To the reader: each result here is what a machine-learned model estimates the named functional would give, not a calculation or measurement. Some random noise has been added.

[ML-predicted HSE06] The binding energy of the added interstitial for one Hf atom in an interstitial position held at a cluster of one B substituted next to a vacancy in Ge (remark: all defects neutral) is about 4.78 eV.
Modelling a layer of Ag(111) on a substrate of Si-ended V3Si(111) (A15 structure) with an amount of O equivalent to 0.94 ML sandwiched between them (remark: not checked against measurements) with ML-predicted r2SCAN, one finds that the relaxed adhesion energy (work per area to split the interface, minimized over which surface keeps the impurity) is 0.4 J/m².
Turning to the first-neighbour pair formed by the N-on-O substitution and Sb substituting for O in MgO (Fm-3m), the ML-predicted HSE06 pair binding strength (energy by which the neutral pair lies below its separate neutral constituents) amounts to 0.31 eV.
What does ML-predicted r2SCAN give for the segregation energy (negative when the best interface site is more stable than a site inside the semiconductor) of Zn on Ge(001) with substitutional Te on the Ge site at the interface (remark: an idealized interface)? -2.9 eV.
We consider substitutional S on the Si site at the Nb3Rh/Si(001) interface (remark: an idealized interface), for which the ML-predicted r2SCAN interfacial segregation energy (energy at the preferred interface site, taking the semiconductor interior as zero) is -2.07 eV.
In ML-predicted r2SCAN+rVV10, the relaxed adhesion energy (work per area to split the interface, minimized over which surface keeps the impurity) associated with the RuAl(110)/YF3(111) (β-YF3 structure) junction incorporating Mn at an areal density of 6.7 nm^-2 (remark: this method failed a lab check: a work of adhesion's change between two substrates) is 1.1 J/m2.
For the separation energy per unit area (after relaxation, impurity kept on the side that minimizes the energy) for CoSi2(111) (fluorite structure) coated with Bi(0001), with O at a coverage of 1.43 ML at the boundary (remark: not checked against measurements), the ML-predicted r2SCAN value is 0.11 J/m².
The relaxed film-substrate work of separation obtained with ML-predicted r2SCAN+rVV10 for Nb(110) in contact with rock salt-type HfN(110) across an interface containing S at a dose of 9.8e14 cm^-2 (remark: this method has passed no lab check, and failed one on pairs that react) is 2.9 J/m2.
Checked the ML-predicted r2SCAN+rVV10 work of separation (relaxed, with the impurity staying on whichever surface gives the lower energy) for N-ended ε-TaN-type TaN(11-21) covered first with C at a dose of 8.6e14 cm^-2 and then with Ni(111) (remark: this method has passed no lab check, and failed one on pairs that react) and got 2.8 J/m2.
The ML-predicted HSE06 number for the binding energy of the added interstitial of the complex formed when the Na interstitial joins the vacancy-centred B4V cluster in germanium (remark: all defects neutral) is 2.99 eV.
Method: ML-predicted HSE06; property: neutral-pair binding energy; structure: the first-neighbour pair formed by one Au atom in an interstitial position and an interstitial Nb atom in bulk 2H-WSe2; value: 1.0 eV.
[ML-predicted HSE06] The pair stabilization energy (energy saved by combining two neutral defects into a neutral complex) for the nearest-neighbour configuration of one O atom adsorbed on the sheet and C occupying one W site in monolayer WSe2 is 1.3 eV.
Result for monolayer WS2 containing substitutional Cl on the S site and one Ru atom adsorbed on the sheet as nearest neighbours, ML-predicted HSE06 level, neutral complex binding energy: 1.0 eV.
The ML-predicted r2SCAN value of the segregation energy (dopant energy at the best interface site minus that inside the semiconductor) for one Cr atom in an interstitial position at the amorphous Al2Ti2O7/Si(001) interface (remark: an idealized interface; a learned potential made the glass) is about -0.27 eV.
